ML-HSE06 with spin-orbit coupling where it matters, averaged at 300 K, over all directions gives MgGa2Te4 [I-4] an average hole effective mass (HSE06) of 0.6 mₑ.

ML-r²SCAN+U predicts that Sr2CrNbO6 [I4/m] has a mh* of 4 mₑ.

ML-r2SCAN predicts that LuBiSb2S2N4 [P-1] has a mh* of 1.0 mₑ.

ML-r²SCAN+rVV10 gives C13H16AgBrN2 [P-4m2] a mh* of 5 mₑ.